La0.5Y0.5ScO3/PbTiO3 on NaNbO3(001) by an ML model of a dielectric-dependent hybrid + SOC (remark: this method failed a lab check) → barrier height for electrons going from the first layer to the second layer -2.93 eV
(11-1) MoTa4Ti surface (C2/m) by ML-DFT-r2SCAN → surface energy 2.70 J m⁻²
Sc11Al12WN25 (Cmcm) by ML-DFT-r2SCAN → enthalpy of formation -1.65 eV/atom
TiZrSr2O6 (P4mm) by ML-DFT-r2SCAN → static relative permittivity 77
CdCs2·2H2O (C2/m) by ML-r2SCAN+rVV10 → electron effective mass m* 0.55 m_0
amorphous Si12Sb6S76Te6 by ML-r2SCAN+D3 (remark: a learned potential made the glass) → estimated Eg excluding tail states 1.88 eV
(010) CdZn2ScSbS6 surface (P2_1/c), from the bulk band edges by ML-r2SCAN+rVV10 → VBM depth below vacuum 5.85 eV
BiAsSe2S (R3m), (0001) surface by ML-r2SCAN+rVV10 → surface energy 0.16 J m⁻²
AlP0.5As0.5/Ga0.0625Al0.9375As interface, (110) orientation, at the in-plane lattice constant of Zn0.875Mg0.125S by ML-HSE06 + SOC (remark: this method failed a lab check) → barrier height for holes going from the first layer to the second layer -0.39 eV
Pt2Al4TiS3 (Pm-3n) by ML-DFT-r2SCAN → ωp 2.46 eV
BeMn4KAs4 (Immm), point defect V_Be by ML-r2SCAN with HSE06 band edges (remark: further charges may be stable) → donor level (+/0) above Ev 0.19 eV
alpha-germanium nitride, point defect In_Ge by an ML model of the study of a defect (r2SCAN, against HSE06's band edges, with one trapped carrier's self-interaction removed) (remark: further charges may be stable) → ΔEf of the defect at midgap under optimal growth conditions for its formation 2.07 eV